Machine-learning estimates, not calculations

Formula & Space group & Case & Theory & Result \\
\hline
periclase (MgO) & - & Ag-for-Mg substitution neighboring a Na interstitial (Ag$_{\mathrm{Mg}}$–Na$_{\mathrm{i}}$) & ML-HSE06 & pairing energy (energy released on pairing) for (Ag$_{\mathrm{Mg}}$-Na$_{\mathrm{i}}$)$^{×}$ from Ag$_{\mathrm{Mg}}$′ + Na$_{\mathrm{i}}^{•}$ 0.68 eV \\
InGaZnO$_4$ & P2/m & Sc-for-Zn substitution neighboring a Sn-for-Ga substitution (Sc$_{\mathrm{Zn}}$–Sn$_{\mathrm{Ga}}$), an ordered alloy & ML-estimated HSE06 & pairing energy (energy released on pairing) for (Sc$_{\mathrm{Zn}}$-Sn$_{\mathrm{Ga}}$)$^{••}$ from Sc$_{\mathrm{Zn}}^{•}$ + Sn$_{\mathrm{Ga}}^{•}$ -0.28 eV \\
2H-WSe$_2$ & P6$_3$/mmc & As-for-Se substitution neighboring a Se-site vacancy (As$_{\mathrm{Se}}$–V$_{\mathrm{Se}}$) & surrogate HSE06 & pairing energy (energy released on pairing) for neutral pair from neutral constituents 0.28 eV \\
α-quartz SiO$_2$ & P3$_2$21 & As-for-O substitution neighboring a Be interstitial (As$_{\mathrm{O}}$–Be$_{\mathrm{i}}$) & surrogate HSE06 & pairing energy (energy released on pairing) for (As$_{\mathrm{O}}$-Be$_{\mathrm{i}}$)′ from As$_{\mathrm{O}}$′ + Be$_{\mathrm{i}}^{×}$ 0.88 eV \\
4H-SiC & - & As-for-Si substitution neighboring a Mg-for-Si substitution (As$_{\mathrm{Si}}$–Mg$_{\mathrm{Si}}$) & surrogate HSE06 & pairing energy (energy released on pairing) for (As$_{\mathrm{Si}}$-Mg$_{\mathrm{Si}}$)$^{×}$ from As$_{\mathrm{Si}}^{•}$ + Mg$_{\mathrm{Si}}$′ 0.55 eV \\
diamond-cubic Ge & - & substitutional As impurity neighboring a substitutional Zn impurity (As$_{\mathrm{Ge}}$–Zn$_{\mathrm{Ge}}$) & ML-estimated HSE06 & pairing energy (energy released on pairing) for (As$_{\mathrm{Ge}}$-Zn$_{\mathrm{Ge}}$)′ from As$_{\mathrm{Ge}}^{•}$ + Zn$_{\mathrm{Ge}}$′′ 0.87 eV \\
monoclinic HfO$_2$ & - & La-for-Hf substitution neighboring a Te-for-O substitution (La$_{\mathrm{Hf}}$–Te$_{\mathrm{O}}$) & surrogate HSE06 & pairing energy (energy released on pairing) for (La$_{\mathrm{Hf}}$-Te$_{\mathrm{O}}$)′ from La$_{\mathrm{Hf}}$′ + Te$_{\mathrm{O}}^{×}$ 0.58 eV \\
rhombohedral LaAlO3 & R-3c & Ca on La's site next to Y on Al's site & estimated HSE06 & pairing energy (energy released on pairing) for (Ca$_{\mathrm{La}}$-Y$_{\mathrm{Al}}$)$^{•}$ from Ca$_{\mathrm{La}}^{×}$ + Y$_{\mathrm{Al}}^{•}$ 0.59 eV \\
beta-Ga$_2$O$_3$ & C2/m & Br-for-O substitution neighboring a Lu-for-Ga substitution (Br$_{\mathrm{O}}$–Lu$_{\mathrm{Ga}}$) & ML-HSE06 & pairing energy (energy released on pairing) for neutral pair from neutral constituents -0.18 eV \\
molybdenite (MoS$_2$) & P6$_3$/mmc & In-for-Mo substitution neighboring a S-site vacancy (In$_{\mathrm{Mo}}$–V$_{\mathrm{S}}$) & ML-estimated HSE06 & pairing energy (energy released on pairing) for neutral pair from neutral constituents 0.65 eV \\
rutile SnO2 & P42/mnm & Sb on Sn's site next to Sn on O's site & ML-HSE06 & pairing energy (energy released on pairing) for (Sb$_{\mathrm{Sn}}$-Sn$_{\mathrm{O}}$)$^{•••••}$ from Sb$_{\mathrm{Sn}}^{•}$ + Sn$_{\mathrm{O}}^{••••}$ -1.12 eV \\
hexagonal GaN & - & Be interstitial neighboring an O interstitial (Be$_{\mathrm{i}}$–O$_{\mathrm{i}}$) & surrogate HSE06 & pairing energy (energy released on pairing) for (Be$_{\mathrm{i}}$-O$_{\mathrm{i}}$)$^{••}$ from Be$_{\mathrm{i}}^{••}$ + O$_{\mathrm{i}}^{×}$ 0.81 eV \\
Si-I & - & substitutional Pd impurity neighboring a Na interstitial (Pd$_{\mathrm{Si}}$–Na$_{\mathrm{i}}$) & ML-predicted HSE06 & pairing energy (energy released on pairing) for neutral pair from neutral constituents 0.86 eV \\
monoclinic ZrO2 & P21/c & Ga on O's site next to La on Zr's site & surrogate HSE06 & pairing energy (energy released on pairing) for (Ga$_{\mathrm{O}}$-La$_{\mathrm{Zr}}$)′ from Ga$_{\mathrm{O}}^{×}$ + La$_{\mathrm{Zr}}$′ 0.56 eV \\
ordered Hf$_{0.5}$Zr$_{0.5}$O$_2$ & Pc & Y-for-Hf substitution neighboring a N interstitial (Y$_{\mathrm{Hf}}$–N$_{\mathrm{i}}$), an ordered alloy & surrogate HSE06 & pairing energy (energy released on pairing) for neutral pair from neutral constituents 2.32 eV \\
zinc-blende ZnTe & - & Ga-for-Zn substitution neighboring a Zn antisite on the Te site (Ga$_{\mathrm{Zn}}$–Zn$_{\mathrm{Te}}$) & ML-predicted HSE06 & pairing energy (energy released on pairing) for E$_F$ at the VBM -0.46 eV \\